Values estimated by a neural network (not first-principles results):

[ML-DFT (r2SCAN)] Sr2TaAl3 (21-30) surface (space group P63/mmc, No. 194): workfunction = 2.9 eV
[ML-DFT (r2SCAN)] Fe6GaGe (0001) surface (space group P-6m2, No. 187): workfunction = 4.7 eV